Surrogate-model predictions for known or invented materials (not first-principles results).

β-Al$_x$In$_{1-x}$GaO$_3$ (x = 0.5)/β-(Al$_x$Ga$_{1-x}$)$_2$O$_3$ (x = 0.25), ($\bar{2}$01) orientation, at the in-plane lattice constant of β-AlGaO$_3$
functional: an ML model of a dielectric-dependent hybrid + spin-orbit coupling
remark: this method failed a lab check
conduction band offset of the second layer with respect to the first layer: 0.38 eV

melt-quenched amorphous Si–B–Te–O (20.5 at.% Si, 11.6 at.% B, 3.2 at.% Te and 64.7 at.% O)
functional: ML-r2SCAN+rVV10
remark: a learned potential made the glass
E: 45.1 GPa

Ba$_2$TaNbO$_5$N (P4/nmm), (001) face
functional: ML-DFT-r2SCAN
E$_{surf}$: 0.93 J/m^2

ScAl$_3$N$_4$ (Pm)
functional: ML-DFT-r2SCAN
remark: without LO-TO splitting
highest phonon wavenumber at q = 0 (without LO–TO splitting): 758 cm^-1

a-B$_{0.9}$Ta$_{0.1}$O$_{1.6}$/1L-WSe$_2$ interface
functional: ML-r2SCAN with hybrid band edges
remark: a learned potential made the glass; this method failed a lab check
conduction band offset (CBO, the insulator relative to the semiconductor): 1.74 eV

Dy$_3$Sc$_2$Se$_7$ (C2/m), (20$\bar{1}$) face
functional: ML-DFT-r2SCAN
E$_{ad}$ of H using r²SCAN: -0.08 eV

LiTi$_2$N$_3$ (Cmcm)
functional: ML-DFT-r2SCAN
remark: without LO-TO splitting
highest phonon wavenumber at q = 0 (without LO–TO splitting): 878 cm^-1

Cs$_2$TaSeBr$_5$ (I4mm)
functional: ML-DFT-HSE06
estimated E$_{gap}$: 2.50 eV